crystal; theory; remark; ε(0)
non-crystalline 48WO₃-39MgO-13TiO₂ (mol%); ML-DFT (r2SCAN); a learned potential made the glass; 11
non-crystalline 46.6Al₂O₃-27.1MgO-22.6GeO₂-3.8In₂O₃ (mol%); ML-DFT (r2SCAN); a learned potential made the glass; 9
amorphous Hf85Fe15 oxynitride with 23% N; ML-DFT (r2SCAN); a learned potential made the glass; 22
a-AlSiON (21.2 at.% Al, 16.6 at.% Si, 56.6 at.% O and 5.6 at.% N); ML-DFT (r2SCAN); a learned potential made the glass; 6.7
amorphous Ti57Ta43 oxide; ML-DFT (r2SCAN); a learned potential made the glass; 25
amorphous As70B16K14 oxynitride with 32% N; ML-DFT (r2SCAN); a learned potential made the glass; 10
non-crystalline 75ZnO-13SiO₂-12WO₃ (mol%); ML-DFT (r2SCAN); a learned potential made the glass; 12
non-crystalline 88.9SiO₂-5.8Al₂O₃-5.3ZrO₂ (mol%); ML-DFT (r2SCAN); a learned potential made the glass; 4.3
amorphous Bi53Nb25Ga16Al6 oxide; ML-DFT (r2SCAN); a learned potential made the glass; 24
non-crystalline Ge₃₃Sb₆Se₃₁Te₃₀; ML-DFT (r2SCAN); a learned potential made the glass; 20
non-crystalline 75HfO₂-14.4Ta₂O₅-10.6Bi₂O₃ (mol%); ML-DFT (r2SCAN); a learned potential made the glass; 21
amorphous Ge63Si15S22; ML-DFT (r2SCAN); a learned potential made the glass; 18
non-crystalline Sr₃₃H₆₇ (1.868 g/cc); ML-DFT (r2SCAN); a learned potential made the glass; 10
non-crystalline Si₀.₈₃B₀.₁₇O₁.₇₇₅N₀.₀₉₃; ML-DFT (r2SCAN); a learned potential made the glass; 3.9
amorphous Ge49Ti30Zr16Nb5 oxide; ML-DFT (r2SCAN); a learned potential made the glass; 13
non-crystalline Ge₅₉Sb₁₇Te₂₄; ML-DFT (r2SCAN); a learned potential made the glass; 30
non-crystalline 50.3SnO₂-24.5In₂O₃-20.6ZnO-4.5Ga₂O₃ (mol%); ML-DFT (r2SCAN); a learned potential made the glass; 15
non-crystalline Ge₃₅As₃₀Te₃₅; ML-DFT (r2SCAN); a learned potential made the glass; 24
non-crystalline 96SiO₂-4SrO (mol%); ML-DFT (r2SCAN); a learned potential made the glass; 4.3
non-crystalline 78Lu₂O₃-16Ga₂O₃-6Ta₂O₅ (mol%); ML-DFT (r2SCAN); a learned potential made the glass; 15
non-crystalline 53SnO₂-37ZnO-10ZrO₂ (mol%); ML-DFT (r2SCAN); a learned potential made the glass; 15
non-crystalline 49.3Ga₂O₃-50.7SnO₂ (mol%); ML-DFT (r2SCAN); a learned potential made the glass; 13
amorphous Zr77Mg23 oxide; ML-DFT (r2SCAN); a learned potential made the glass; 22
amorphous Al36Hf31Mg25Ni8 oxide; ML-DFT (r2SCAN); a learned potential made the glass; 13
non-crystalline 88.9GeO₂-11.1Ta₂O₅ (mol%); ML-DFT (r2SCAN); a learned potential made the glass; 8
amorphous Hf35Ni30Mg28La7 oxynitride with 34% N; ML-DFT (r2SCAN); a learned potential made the glass; 18
non-crystalline Si₀.₉₂Al₀.₀₈O₁.₃₇₇N₀.₃₈₈; ML-DFT (r2SCAN); a learned potential made the glass; 5.0
amorphous Ga12Te66S22; ML-DFT (r2SCAN); a learned potential made the glass; 29
amorphous Co77B23 oxynitride with 85% N; ML-DFT (r2SCAN); a learned potential made the glass; 15
non-crystalline 46Al₂O₃-29P₂O₅-25Nb₂O₅ (mol%); ML-DFT (r2SCAN); a learned potential made the glass; 8
non-crystalline 54.2ZrO₂-15.5Ta₂O₅-13.5Al₂O₃-16.8TiO₂ (mol%); ML-DFT (r2SCAN); a learned potential made the glass; 19
non-crystalline Ge₂₆In₅Se₆₉; ML-DFT (r2SCAN); a learned potential made the glass; 9